Crystal, Theory, Remark, Result
SrHfₓTi₁₋ₓO₃ (x = 0.5)/CaHfO₃ heterostructure grown on InGaO₃(001), an ML model of a dielectric-dependent hybrid + SOC, this method failed a lab check, hole barrier from SrHf₀.₅Ti₀.₅O₃ into CaHfO₃ 0.3 eV
SrHfO₃/YScO₃ heterostructure grown on BaSnO₃(001), an ML model of a dielectric-dependent hybrid + SOC, this method failed a lab check, hole barrier from SrHfO₃ into YScO₃ -0.6 eV
β-(AlₓGa₁₋ₓ)₂O₃ (x = 0.625)/β-Al₁.₂₅In₀.₅Ga₀.₂₅O₃ heterostructure grown on β-Ga₂O₃(2̄01), an ML model of a dielectric-dependent hybrid + SOC, this method failed a lab check, hole barrier from β-Al₁.₂₅Ga₀.₇₅O₃ into β-Al₁.₂₅In₀.₅Ga₀.₂₅O₃ -0.4 eV
Ba0.5Pb0.5TiO3/K0.5Na0.5TaO3 on CaZr0.5Ge0.5O3(001), an ML model of a dielectric-dependent hybrid + SOC, this method failed a lab check, hole barrier from Ba₀.₅Pb₀.₅TiO₃ into K₀.₅Na₀.₅TaO₃ 1.3 eV
β-Ga2O3/β-Al1.25Ga0.75O3 on β-Ga2O3(001), an ML model of a dielectric-dependent hybrid + SOC, this method failed a lab check, hole barrier from β-Ga₂O₃ into β-Al₁.₂₅Ga₀.₇₅O₃ 0.2 eV
β-Ga2O3/β-AlIn0.25Ga0.75O3 on β-Al0.75Ga1.25O3(−201), an ML model of a dielectric-dependent hybrid + SOC, this method failed a lab check, hole barrier from β-Ga₂O₃ into β-AlIn₀.₂₅Ga₀.₇₅O₃ 0.0 eV
KTaₓNb₁₋ₓO₃ (x = 0.5)/KₓNa₁₋ₓSbO₃ (x = 0.5) heterostructure grown on LaGaO₃(001), an ML model of a dielectric-dependent hybrid + SOC, this method failed a lab check, hole barrier from KTa₀.₅Nb₀.₅O₃ into K₀.₅Na₀.₅SbO₃ 0.5 eV
YGaₓSc₁₋ₓO₃ (x = 0.25)/KₓNa₁₋ₓSbO₃ (x = 0.5) heterostructure grown on K₀.₅Ag₀.₅NbO₃(001), an ML model of a dielectric-dependent hybrid + SOC, this method failed a lab check, hole barrier from YGa₀.₂₅Sc₀.₇₅O₃ into K₀.₅Na₀.₅SbO₃ 0.5 eV
SrHf0.5Ti0.5O3/LaLuO3 on BiLuO3(001), an ML model of a dielectric-dependent hybrid + SOC, this method failed a lab check, hole barrier from SrHf₀.₅Ti₀.₅O₃ into LaLuO₃ -0.3 eV
PbSnO₃/LaAlO₃ heterostructure grown on LaAl₀.₇₅Lu₀.₂₅O₃(001), an ML model of a dielectric-dependent hybrid + SOC, this method failed a lab check, hole barrier from PbSnO₃ into LaAlO₃ 0.6 eV
La₀.₅Y₀.₅Ga₀.₂₅Sc₀.₇₅O₃/SrSnO₃ heterostructure grown on BaTiO₃(001), an ML model of a dielectric-dependent hybrid + SOC, this method failed a lab check, hole barrier from La₀.₅Y₀.₅Ga₀.₂₅Sc₀.₇₅O₃ into SrSnO₃ 0.7 eV
Ba₀.₅Sr₀.₅Sn₀.₅Ti₀.₅O₃/PbHfₓSn₁₋ₓO₃ (x = 0.5) heterostructure grown on SrTiO₃(001), an ML model of a dielectric-dependent hybrid + SOC, this method failed a lab check, hole barrier from Ba₀.₅Sr₀.₅Sn₀.₅Ti₀.₅O₃ into PbHf₀.₅Sn₀.₅O₃ -1.0 eV
β-Al₀.₅In₀.₂₅Ga₁.₂₅O₃/β-AlInₓGa₁₋ₓO₃ (x = 0.25) heterostructure grown on β-AlGaO₃(010), an ML model of a dielectric-dependent hybrid + SOC, this method failed a lab check, hole barrier from β-Al₀.₅In₀.₂₅Ga₁.₂₅O₃ into β-AlIn₀.₂₅Ga₀.₇₅O₃ 0.2 eV
AgNbO3/K0.5Ag0.5NbO3 on CaSnO3(001), an ML model of a dielectric-dependent hybrid + SOC, this method failed a lab check, hole barrier from AgNbO₃ into K₀.₅Ag₀.₅NbO₃ 0.4 eV
Sr₀.₅Pb₀.₅Zr₀.₇₅Ti₀.₂₅O₃/KₓAg₁₋ₓTaO₃ (x = 0.5) heterostructure grown on NdScO₃(001), an ML model of a dielectric-dependent hybrid + SOC, this method failed a lab check, hole barrier from Sr₀.₅Pb₀.₅Zr₀.₇₅Ti₀.₂₅O₃ into K₀.₅Ag₀.₅TaO₃ 0.8 eV
NaₓAg₁₋ₓNbO₃ (x = 0.5)/BaTiO₃ heterostructure grown on NdScO₃(001), an ML model of a dielectric-dependent hybrid + SOC, this method failed a lab check, hole barrier from Na₀.₅Ag₀.₅NbO₃ into BaTiO₃ 0.3 eV
CaZr0.5Hf0.5O3/PbSnO3 on LaInO3(001), an ML model of a dielectric-dependent hybrid + SOC, this method failed a lab check, hole barrier from CaZr₀.₅Hf₀.₅O₃ into PbSnO₃ -0.9 eV
LaₓY₁₋ₓInO₃ (x = 0.5)/BaₓSr₁₋ₓZrO₃ (x = 0.5) heterostructure grown on KTaO₃(001), an ML model of a dielectric-dependent hybrid + SOC, this method failed a lab check, hole barrier from La₀.₅Y₀.₅InO₃ into Ba₀.₅Sr₀.₅ZrO₃ 0.6 eV
β-Al1.5Ga0.5O3/β-Al0.75In0.25GaO3 on β-Ga2O3(010), an ML model of a dielectric-dependent hybrid + SOC, this method failed a lab check, hole barrier from β-Al₁.₅Ga₀.₅O₃ into β-Al₀.₇₅In₀.₂₅GaO₃ -0.1 eV
BaHfₓTi₁₋ₓO₃ (x = 0.75)/Ba₀.₅Pb₀.₅Hf₀.₅Ti₀.₅O₃ heterostructure grown on LaInO₃(001), an ML model of a dielectric-dependent hybrid + SOC, this method failed a lab check, hole barrier from BaHf₀.₇₅Ti₀.₂₅O₃ into Ba₀.₅Pb₀.₅Hf₀.₅Ti₀.₅O₃ -0.7 eV
CaₓPb₁₋ₓSnO₃ (x = 0.5)/NaSbO₃ heterostructure grown on BiAl₀.₂₅Sc₀.₇₅O₃(001), an ML model of a dielectric-dependent hybrid + SOC, this method failed a lab check, hole barrier from Ca₀.₅Pb₀.₅SnO₃ into NaSbO₃ 1.5 eV
SrSnO3/CaZr0.5Ti0.5O3 on BaZr0.5Ti0.5O3(001), an ML model of a dielectric-dependent hybrid + SOC, this method failed a lab check, hole barrier from SrSnO₃ into CaZr₀.₅Ti₀.₅O₃ -0.5 eV
β-Al₀.₅In₀.₂₅Ga₁.₂₅O₃/β-(AlₓGa₁₋ₓ)₂O₃ (x = 0.625) heterostructure grown on β-Al₀.₅In₀.₂₅Ga₁.₂₅O₃(010), an ML model of a dielectric-dependent hybrid + SOC, this method failed a lab check, hole barrier from β-Al₀.₅In₀.₂₅Ga₁.₂₅O₃ into β-Al₁.₂₅Ga₀.₇₅O₃ 0.2 eV
NaTaO3/SrHf0.25Ge0.75O3 on Ba0.5Sr0.5TiO3(001), an ML model of a dielectric-dependent hybrid + SOC, this method failed a lab check, hole barrier from NaTaO₃ into SrHf₀.₂₅Ge₀.₇₅O₃ -0.3 eV